A fitted model's guesses for possibly hypothetical materials (not first-principles results).

Crystal; Theory; Unrelaxed W_sep [J/m2]
TiS2/MoS2 monolayer junction; ML-r²SCAN+rVV10; 0.3
Pt3Sn(111)/PtTe2 monolayer junction; ML-r²SCAN+rVV10; 1.4
ZrSiSe/HfS2 monolayer junction; ML-r²SCAN+rVV10; 0.3
NiTe2/α-In2Se3 monolayer (octahedral In down) junction; ML-r²SCAN+rVV10; 0.3
As(01-12)/SnS monolayer junction; ML-r²SCAN+rVV10; 0.4
Nb(110)/GeS monolayer junction; ML-r²SCAN+rVV10; 4.9
monolayer WSSe (Se side down) on Zn(0001); ML-r²SCAN+rVV10; 0.4
CoSi2(110)/WSe2 monolayer junction; ML-r²SCAN+rVV10; 0.5
As(01-12)/GeSe monolayer junction; ML-r²SCAN+rVV10; 0.4
NiAl(110)/SnSe2 monolayer junction; ML-r²SCAN+rVV10; 4.5
monolayer MoSe2 on Zn(0001); ML-r²SCAN+rVV10; 0.5
Ti2CCl2/PtS2 monolayer junction; ML-r²SCAN+rVV10; 0.2
Au(111)/antimonene monolayer junction; ML-r²SCAN+rVV10; 0.9
Ag(100)/WSSe monolayer (Se side down) junction; ML-r²SCAN+rVV10; 0.7
Bi(01-12)/antimonene monolayer junction; ML-r²SCAN+rVV10; 0.3
Zn(10-10)/Sb2Te3 monolayer junction; ML-r²SCAN+rVV10; 0.4
monolayer GaSe on Au(111); ML-r²SCAN+rVV10; 0.5
Cu(100)/InSe monolayer junction; ML-r²SCAN+rVV10; 0.9
Ir(100)/GaS monolayer junction; ML-r²SCAN+rVV10; 1.4
Cu(111)/PdS2 monolayer junction; ML-r²SCAN+rVV10; 1.3
Ir(110)/antimonene monolayer junction; ML-r²SCAN+rVV10; 3.7
Mo(100)/HfSe2 monolayer junction; ML-r²SCAN+rVV10; 2.0
ZrC(100)/BiOCl monolayer junction; ML-r²SCAN+rVV10; 0.4
Rh(111)/PtSe2 monolayer junction; ML-r²SCAN+rVV10; 1.8
monolayer α-In2Se3 (octahedral In down) on AuAl2(111); ML-r²SCAN+rVV10; 1.4
monolayer WSSe (S side down) on Co(0001); ML-r²SCAN+rVV10; 1.1
HfN(100)/WSi2N4 monolayer junction; ML-r²SCAN+rVV10; 0.7
VN(100)/MoS2 monolayer junction; ML-r²SCAN+rVV10; 0.7
Sn(101)/BiOBr monolayer junction; ML-r²SCAN+rVV10; 0.3
Rh(100)/BiOBr monolayer junction; ML-r²SCAN+rVV10; 0.8
monolayer MoS2 on 1T-TaS2; ML-r²SCAN+rVV10; 0.3
IrTe2/WSSe monolayer (S side down) junction; ML-r²SCAN+rVV10; 0.3